Estimated by a model fitted to DFT

Formula & Method & Remark & Work of separation (WoS) [J/m2] \\
\hline
HfRu (110)/GaSe (0001) [P6$_{3}$/mmc] stack & ML-estimated r2SCAN+rVV10 & this method failed a lab check: work of separation & 1.11 \\
LaSF (101)/CaZn$_{2}$As$_{2}$ (10$\bar{1}$1) stack & ML-estimated r2SCAN+rVV10 & - & 0.7 \\